ML estimates for known or invented materials.

Task: estimate the ML-r2SCAN result for the ZnBeTiO₄(310) surface (I4̄, no. 82).
Answer: ionization energy 7.29 eV

Q: What does ML-r2SCAN+rVV10 give for the Cs₃InMoS₄(100) surface (C2/m, no. 12)?
A: The ionization energy is 2.67 eV.

Q: What does ML-r2SCAN give for the AgAl₅Te₈(001) surface (P4̄2m, no. 111)?
A: The ionization energy is 4.99 eV.

Q: What does ML-r2SCAN+rVV10 give for the (100) surface of strontium monoselenide (SrSe) (Fm3̄m, no. 225)?
A: The ionization energy is 4.76 eV.

Task: estimate the ML-r2SCAN+rVV10 result for the (101̄2) surface of zinc monoselenide (ZnSe) (P6₂22, no. 180).
Answer: ionization energy 5.89 eV

Q: What does ML-r2SCAN give for the (110) surface of GeV3O9 (P4/ncc)?
A: The ionization energy is 6.81 eV.

Q: What does ML-r2SCAN+rVV10 give for the (001) surface of RbNaInIrSe4 (P-1)?
A: The ionization energy is 2.09 eV.

Task: estimate the ML-r2SCAN result for the (210) surface of SrScO(BO3) (Pnma).
Answer: ionization energy 5.62 eV

Q: What does ML-r2SCAN give for the MgNiO₃(102) surface (P4₂/n, no. 86)?
A: The ionization energy is 6.07 eV.

Task: estimate the ML-r2SCAN result for the Ag₇Te₂Cl₃(100) surface (Cmc2₁, no. 36).
Answer: ionization energy 5.74 eV

Q: What does ML-r2SCAN give for the (10-1) surface of Zr3O3N2 (C2/c)?
A: The ionization energy is 5.39 eV.

Task: estimate the ML-r2SCAN result for the (100) surface of Ga4Si2TeS (P2221).
Answer: ionization energy 5.04 eV

Task: estimate the ML-r2SCAN+rVV10 result for the InSiTe₃(31̄2̄1) surface (P3̄1m, no. 162).
Answer: ionization energy 5.37 eV

Q: What does ML-r2SCAN give for the KYO₂(101̄4) surface (R3̄m, no. 166)?
A: The ionization energy is 4.03 eV.

Task: estimate the ML-r2SCAN result for the (001) surface of Na3USn2S6 (C2/m).
Answer: ionization energy 4.13 eV

Task: estimate the ML-r2SCAN result for the AlPr₃O₆(111) surface (Ia3̄, no. 206) (remark: 4f levels left out).
Answer: ionization energy 5.04 eV

Q: What does ML-r2SCAN give for the BaSbP₃(100) surface (P2₁2₁2₁, no. 19)?
A: The ionization energy is 4.05 eV.

Q: What does ML-r2SCAN+rVV10 give for the (0001) surface of lithium hexafluorohafnate (Li₂HfF₆) (P3̄m1, no. 164)?
A: The ionization energy is 9.77 eV.

Task: estimate the ML-r2SCAN+rVV10 result for the Ca₃SbN(101̄0) surface (P6₃/mmc, no. 194).
Answer: ionization energy 3.65 eV

Q: What does ML-r2SCAN give for the (100) surface of FeTaO4 (I41md)?
A: The ionization energy is 7.28 eV.

Task: estimate the ML-r2SCAN result for the CuAl₃Bi₂Te₂(001) surface (P4̄m2, no. 115).
Answer: ionization energy 5.17 eV

Q: What does ML-r2SCAN+rVV10 give for the Ba₃As₂O₈(001) surface (Cmce, no. 64)?
A: The ionization energy is 5.47 eV.

Q: What does ML-r2SCAN give for the ordered Ba₀.₂₅Sr₀.₇₅Cu₂O₂(001) surface (P2₁, no. 4)?
A: The ionization energy is 3.53 eV.

Q: What does ML-r2SCAN give for the (010) surface of Zn(IO₃)(OH) (Cc, no. 9)?
A: The ionization energy is 6.92 eV.